Formula & Symmetry & Theory & Result \\
\hline
Rh$_2$SiO$_5$ & Pnma & ML-DFT (r2SCAN) & valence-band hole effective mass 3.9 m_0 \\
Tl$_2$ZrTe$_3$ & P2$_1$/m & ML-HSE06 + spin-orbit coupling & valence-band hole effective mass 0.234 m_0 \\
Ca$_5$As$_6$P$_4$Se$_{20}$ & P-1 & ML-r2SCAN+rVV10 & valence-band hole effective mass 2.57 m_0 \\
Ba$_2$Co$_3$NiSn$_2$F$_{16}$ & C2/m & ML-r2SCAN+U & valence-band hole effective mass 13.2 m_0 \\
CsMgSb & P4/nmm & ML-r2SCAN+rVV10 & valence-band hole effective mass 0.68 m_0 \\
Rb$_2$TlGaF$_6$ & Fm-3m & ML-DFT (r2SCAN) & valence-band hole effective mass 1.40 m_0 \\
Na2CdSnSe2S2 & Fmm2 & ML-r2SCAN+rVV10 & valence-band hole effective mass 0.93 m_0 \\
Zn$_4$MnTe$_5$ & R-3m & ML-DFT (r2SCAN) & valence-band hole effective mass 0.57 m_0 \\
SnSbH14C11O5 & P21/c & ML-r2SCAN+rVV10 & valence-band hole effective mass 4.7 m_0 \\
Ga$_2$AgSe$_2$ & Cc & ML-r2SCAN+rVV10 & valence-band hole effective mass 0.65 m_0 \\
Cs$_3$HgH$_5$ & I4/mcm & ML-DFT (r2SCAN) & valence-band hole effective mass 0.83 m_0 \\
Tm$_2$Mg$_8$PbSe$_{10}$S$_2$ & P1 & ML-r2SCAN+rVV10, averaged at 300 K & direction-averaged hole mass 0.84 m_0 \\
CsK$_2$YNb$_2$O$_8$ & P3 & ML-DFT (r2SCAN) & valence-band hole effective mass 8.8 m_0 \\
Cu2ThAlSe4 & P3 & ML-DFT (r2SCAN) & valence-band hole effective mass 1.12 m_0 \\
AgNiVO$_4$ & P4$_1$22 & ML-r2SCAN+rVV10 & valence-band hole effective mass 5.4 m_0 \\
Cd$_5$In$_2$S$_8$ & I-4m2 & ML-DFT (r2SCAN) & valence-band hole effective mass 1.12 m_0 \\
Pb$_2$YSbO$_6$ & C2/c & ML-r2SCAN+rVV10 & valence-band hole effective mass 1.76 m_0 \\
Rb$_3$SrHAs$_2$O$_8$ & C2/m & ML-DFT (r2SCAN) & valence-band hole effective mass 9.0 m_0 \\
Y$_2$MoO$_5$(O$_2$) & P2$_1$/c & ML-r2SCAN+rVV10 & valence-band hole effective mass 10.1 m_0 \\
Ni$_3$Rh$_{10}$O$_{18}$ & P-3 & ML-r2SCAN+U & valence-band hole effective mass 6.4 m_0 \\
Rb$_4$LiSc$_2$CuP$_4$ & R3m & ML-r2SCAN+rVV10 & valence-band hole effective mass 1.25 m_0 \\
FeLi4O6Sn & C2, #5 & ML-r2SCAN+U & valence-band hole effective mass 3.3 m_0 \\
Na$_2$OsCdH$_6$ & P-3m1 & ML-DFT (r2SCAN) & valence-band hole effective mass 4.3 m_0 \\
Lu$_2$WO$_6$ & C2/c & ML-DFT (r2SCAN) & valence-band hole effective mass 2.50 m_0 \\